Al0.3125Ga0.6875Sb/AlAs0.0625Sb0.9375 on InAs0.9375Sb0.0625(001) was studied in ML-HSE06 with spin–orbit coupling (remark: this method failed a lab check), where its valence band step from the second layer to the first layer equals 0.36 eV.

Within ML-HSE06 with spin–orbit coupling, the In0.5625Al0.4375As0.3125Sb0.6875/InxAl1−xSb (x = 0.125) heterojunction, coherently strained to (001)-oriented In0.25Al0.75Sb (remark: this method failed a lab check) is found to have a valence band step from the second layer to the first layer of 0.06 eV.

Within ML-HSE06 with spin–orbit coupling, the In0.375Ga0.625As0.4375Sb0.5625/AlxGa1−xSb (x = 0.5) heterojunction, coherently strained to (001)-oriented InAs (remark: this method failed a lab check) is found to have a valence band step from the second layer to the first layer of 0.02 eV.

the ZnSe/Hg0.375Zn0.3125Cd0.3125S heterojunction, coherently strained to (001)-oriented ZnSe was studied in ML-HSE06 with spin–orbit coupling (remark: this method failed a lab check), where its valence band step from the second layer to the first layer equals 0.32 eV.

Within ML-HSE06 with spin–orbit coupling, the Al0.5Ga0.5As0.875Sb0.125/GaAs1−xSbx (x = 0.4375) heterojunction, coherently strained to (001)-oriented GaP (remark: this method failed a lab check) is found to have a valence band step from the second layer to the first layer of -0.66 eV.

the GaAs1−xSbx (x = 0.8125)/AlAs1−xPx (x = 0.5625) heterojunction, coherently strained to (001)-oriented GaAs was studied in ML-HSE06 with spin–orbit coupling (remark: this method failed a lab check), where its valence band step from the second layer to the first layer equals 1.75 eV.

Within ML-HSE06 with spin–orbit coupling, the InSb/Hg0.375Mg0.625S0.0625Te0.9375 heterojunction, coherently strained to (001)-oriented CdTe (remark: this method failed a lab check) is found to have a valence band step from the second layer to the first layer of 0.85 eV.

Within ML-HSE06 with spin–orbit coupling, the In0.375Al0.25Ga0.375Sb/GaSb heterojunction, coherently strained to (110)-oriented In0.375Ga0.625As (remark: this method failed a lab check) is found to have a valence band step from the second layer to the first layer of 0.06 eV.